formula, symmetry, method, Debye temperature [K]
Au5Al6, Immm, ML-r²SCAN, 237